Estimates for ideal, clean interfaces

At the surrogate r2SCAN+rVV10 level, tetragonal MnIr(110) deposited on cubic GaAs(111)A (remark: this method failed a lab check: work of separation) shows a work of separation of 2.34 J m-2.
At the surrogate r2SCAN+rVV10 level, cubic FeNi₃(111) deposited on α-Pa(110) shows a work of separation of 4.96 J m-2.
At the surrogate r2SCAN+rVV10 level, hexagonal MoN(10-10) deposited on tetragonal PdHg(101) shows a work of separation of 2.16 J m-2.
According to surrogate r2SCAN+rVV10, Pm-3m YZn(100) on P63/mmc Os(0001) has a work of separation of 3.84 J m-2.
At the surrogate r2SCAN+rVV10 level, P21/c MoO2(010) on C2/m TaTe2(20-1) shows a work of separation of 0.35 J m-2.
At the surrogate r2SCAN+rVV10 level, body-centered tetragonal In(101) deposited on double perovskite Ca₃WO₆(001) (remark: this method failed a lab check: work of separation) shows a work of separation of 0.88 J m-2.
At the surrogate r2SCAN+rVV10 level, Fm-3m PaAs(100) on Pm-3m CuAu3(100) shows a work of separation of 2.3 J m-2.
At the surrogate r2SCAN+rVV10 level, orthorhombic BaPd(010) deposited on cubic Ca₃SnO(110) (remark: this method failed a lab check: work of separation) shows a work of separation of 0.73 J m-2.
According to surrogate r2SCAN+rVV10, tetragonal MnGa(001) deposited on tetragonal SnO₂(101) (remark: this method failed a lab check: work of separation) has a work of separation of 3.37 J m-2.
At the surrogate r2SCAN+rVV10 level, orthorhombic Cr₃C₂(100) deposited on cubic Pd₃Sn(100) shows a work of separation of 4.14 J m-2.
According to surrogate r2SCAN+rVV10, orthorhombic YGe₃(010) deposited on tetragonal AgLaOS(102) (remark: this method failed a lab check: work of separation) has a work of separation of 1.7 J m-2.
According to surrogate r2SCAN+rVV10, pyrite-type PdAs₂(100) deposited on orthorhombic Cr₃C₂(001) has a work of separation of 3.03 J m-2.